Estimates for ideal, clean interfaces

Q: What does estimated r2SCAN+rVV10 give for Pa-3 CuS2(100) on Pm-3m NbO(100)?
A: The work of separation is 3.85 J/m².